{"compound": "Zr2ThO6", "space_group": "Pbcn, #60", "method": "ML-HSE", "remark": "without LO-TO splitting", "highest-frequency Γ mode without LO–TO splitting [1/cm]": 758}
{"compound": "SrNb2O6", "space_group": "C2221", "method": "ML-r²SCAN", "remark": "without LO-TO splitting", "highest-frequency Γ mode without LO–TO splitting [1/cm]": 898}
{"compound": "ZnCeCsS3", "space_group": "Cmcm, #63", "method": "ML-HSEsol", "remark": "without LO-TO splitting", "highest-frequency Γ mode without LO–TO splitting [1/cm]": 330}
{"compound": "HoNaRb2F6", "space_group": "Fm-3m, #225", "method": "ML-r²SCAN", "remark": "without LO-TO splitting", "highest-frequency Γ mode without LO–TO splitting [1/cm]": 501}